These calculated values have been blurred a little, so none is exact

compound & symmetry & case & functional & remark & result \\
\hline
wurtzite AlN & P63mc & 1NN complex of Mg on the Al sublattice with a vacant Al site & approximate HSE06 & Mg_Al–v_Al(-4) may not be converged; Mg_Al–v_Al can rearrange into a lower defect; v_Al can rearrange into a lower defect & Fermi-level-dependent binding energy at the conduction band's bottom -1.66 eV \\
monoclinic HfO2 & P21/c & first-neighbour pair formed by Al substituting for Hf and the Nb_Hf substitutional defect & approximate HSE06 & - & association energy for Al_Hf(0) + Nb_Hf(+1) → Al_Hf–Nb_Hf(+1) 0.08 eV \\
wurtzite ZnO & P63mc & interstitial H atom and the V_O defect on neighbouring sites & approximate HSE06 & the atom fills the vacancy & binding energy (Fermi level at mid-gap) -0.06 eV \\
zinc-blende InP & - & C replacing a P atom beside C at a P site & approximate HSE06 & - & energy lowering upon pairing, C_P(-1) + C_P(-1) → C_P–C_P(-2) -0.72 eV \\
h-BN & P63/mmc & Mg_B-H_i pair & approximate HSE06 & - & binding energy evaluated at mid-gap 3.12 eV \\
HfZrO4 & Pc & substitutional aluminum on the hafnium sublattice next to a tantalum atom occupying a hafnium site, an ordered alloy & approximate HSE06 & the host may rearrange around Al_Hf–Ta_Hf(+2); the host may rearrange around Al_Hf(+1) & energy gain upon Al_Hf(+1) + Ta_Hf(+1) → Al_Hf–Ta_Hf(+2) 0.24 eV \\
zircon, ZrSiO4 & - & F on O's site next to interstitial H & approximate HSE06 & - & binding energy (positive if they attract) (F_O(+1) + H_i(-1) → F_O–H_i(0)) 1.29 eV \\
silicon & - & N on Si's site next to S on Si's site & approximate HSE06 & - & complex binding energy for total charge 0 2.21 eV \\
bixbyite Sc2O3 & - & N_O-N_O pair & approximate HSE06 & - & binding energy (positive if they attract) (between neutral defects) 1.38 eV \\
monoclinic Ga2O3 & - & N on O's site next to interstitial H & approximate HSE06 & - & neutral complex dissociation energy 2.9 eV \\
cubic Y2O3 & Ia-3 & V_Y-H_i pair & approximate HSE06 & - & binding energy (positive if they attract) (Fermi level at the conduction band's bottom) -0.81 eV \\
4H-SiC & P63mc & H_i-N_i complex & approximate HSE06 & N_i can rearrange into a lower defect & binding energy with the Fermi level at the valence band's top 0.52 eV \\